Neural-network predictions

amorphous Sn44Zn38Ge18 oxide; ML-r2SCAN+rVV10 (remark: a learned potential made the glass); formation energy per atom (E_form) -1.70 eV/atom
amorphous Sb39As7Ge14Te40; ML-r2SCAN+rVV10 (remark: a learned potential made the glass); formation energy per atom (E_form) 0.07 eV/atom
ZnO-WO₃-GeO₂ glass (molar ratio 51:40:9); ML-r2SCAN+rVV10 (remark: a learned potential made the glass); formation energy per atom (E_form) -1.98 eV/atom
amorphous Al32Ga28Zn22Sn18 oxide; ML-r2SCAN+rVV10 (remark: a learned potential made the glass); formation energy per atom (E_form) -2.25 eV/atom
WO₃-Al₂O₃-Y₂O₃-B₂O₃ glass (molar ratio 58.2:28.4:9.9:3.5); ML-r2SCAN+rVV10 (remark: a learned potential made the glass); formation energy per atom (E_form) -2.76 eV/atom
Se₆₄Te₃₁Ba₅ glass; ML-r2SCAN+rVV10 (remark: a learned potential made the glass); formation energy per atom (E_form) -0.03 eV/atom
Al₂O₃/La₂O₃-doped GeO₂ glass (7 mol% Al₂O₃ and 1.1 mol% La₂O₃); ML-r2SCAN+rVV10 (remark: a learned potential made the glass); formation energy per atom (E_form) -1.91 eV/atom
TiO₂-Al₂O₃-Ta₂O₅ glass (molar ratio 61.1:23.6:15.3); ML-r2SCAN+rVV10 (remark: a learned potential made the glass); formation energy per atom (E_form) -3.20 eV/atom
HfO₂-MgO-Al₂O₃ glass (molar ratio 57.3:30.3:12.4); ML-r2SCAN+rVV10 (remark: a learned potential made the glass); formation energy per atom (E_form) -3.46 eV/atom
amorphous Si58Sn42; ML-r2SCAN+rVV10 (remark: a learned potential made the glass); formation energy per atom (E_form) 0.24 eV/atom
Te₇₇Sb₁₉Ge₄ glass; ML-r2SCAN+rVV10 (remark: a learned potential made the glass); formation energy per atom (E_form) 0.06 eV/atom
W₇₁N₂₉ glass; ML-r²SCAN (remark: a learned potential made the glass); formation energy per atom (E_form) 0.13 eV/atom
amorphous Zr51Ni28P21; ML-r²SCAN (remark: a learned potential made the glass); formation energy per atom (E_form) -0.75 eV/atom
Ni₄₈H₃₄La₁₈ glass (ρ = 2.069 g/cm³); ML-r2SCAN+rVV10 (remark: a learned potential made the glass); formation energy per atom (E_form) -0.27 eV/atom
Si₀.₆₅B₀.₃₅O₁.₁₅N₀.₄₅ glass; ML-r2SCAN+rVV10 (remark: a learned potential made the glass); formation energy per atom (E_form) -2.23 eV/atom
amorphous Si55Pd45; ML-r²SCAN (remark: a learned potential made the glass); formation energy per atom (E_form) -0.13 eV/atom